AlAuMnO$_{4}$ (111) surface (#13), from the bulk band edges by ML-r²SCAN+U -> ionization potential (IP) 5.67 eV
monolayer arsenene on Co(0001) by ML-r²SCAN+rVV10 -> unrelaxed work of adhesion 1.54 J/m²
W$_{2}$UAg$_{2}$O$_{10}$ (#62) by ML-r²SCAN -> average electron effective mass 16.3 m0
Tl2Ag2MnO6 (C2/m) by ML-r²SCAN -> hole eff. mass 1.72 m0
C$_{16}$H$_{6}$O$_{10}$Ti$_{2}$ (#3) by ML-r²SCAN+rVV10 -> heat of formation -0.82 eV atom⁻¹
glassy 63.9P$_{2}$O$_{5}$·26.2ZnO·9.8SiO$_{2}$ by ML-r²SCAN (remark: a learned potential made the glass) -> static relative permittivity ε$_{r}$ 5.33
SbAuS$_{4}$ (#2), $\mathrm{S_{i}}$ by ML-r²SCAN+rVV10 with HSE06 band edges (remark: further charges may be stable) -> (0/+1) level relative to the valence band maximum 0.40 eV
BaTiO3/LaScO3 on Sr0.5Pb0.5Sn0.5Ti0.5O3(001) by an ML model of a dielectric-dependent hybrid + SOC (remark: this method failed a lab check) -> CBM of LaScO$_{3}$ relative to BaTiO$_{3}$ 2.79 eV
Mg$_{21}$Mn$_{2}$B$_{6}$ (#225) by ML-r²SCAN -> K$_{0}$ 56 GPa
crystalline Hf$_{3}$AlC$_{4}$/a-Al$_{2}$O$_{3}$ by ML-r²SCAN (remark: a learned potential made the glass) -> unrelaxed W$_{sep}$ 3.04 J/m²
SnAsO$_{2}$Cl (#8) by ML-GW (G0W0 from r²SCAN) -> predicted band gap 4.45 eV
RhBaSi (111) surface (#129) by ML-r²SCAN+rVV10 -> specific surface energy 0.82 J/m²
YMg14Cu (I-42d) by ML-HSE06 -> predicted band gap 0.00 eV
AlCoRu (#42) by ML-r²SCAN -> K$_{0}$ 208 GPa
PdK$_{2}$As$_{2}$S$_{5}$ (#63), $\mathrm{Vac_{S}}^{0}$, S-rich chemical potentials by ML-r²SCAN -> E$_{form}$ 1.09 eV
Cs2ZrAs2 (P21) by ML-r²SCAN (remark: without LO-TO splitting) -> highest optical phonon frequency at Γ 277 1/cm